Estimates, from a fitted model

Columns: ML-estimated average volume per atom [Å³ per atom]; ML-estimated maximum zone-centre phonon frequency [meV]
Ag15As4Cl3O16, 15.58, 96
ordered Mg0.5Cd0.5GeAs2, 24.6, 39
Ga4Hg11As4Cl16, 27.9, 45
CaIn2Si2, 24.1, 39
Cd2Te2H20C9, 11.50, 390
H9In2IN2 (Pbca), 14.43, 350
KYCdSe3 (Cmcm), 28.4, 27
praseodymium titanate, 12.41, 96
NaTmAs2 (P4/nmm), 22.2, 29
F2Hg3Se2, 20.7, 41
Nd4Ge3Se12, 25.6, 35
ZnAl4N8H6S2, 11.54, 360
Zn2H3BrS3, 18.80, 280
Na3LaS3, 24.1, 34
LaLiTeS, 26.3, 40
NdLiAs2, 20.7, 38
FeIn4Yb, 21.9, 26
Ti2Cr4Si5, 12.90, 58
SrAlSi4O10, 13.52, 150
Sr2CoBrO3, 16.30, 73
Sr2NB, 23.6, 110
FeLi2 (P6/mmm), 15.65, 51
K3GdBr6, 35.7, 24
GdAsSSe3, 25.5, 45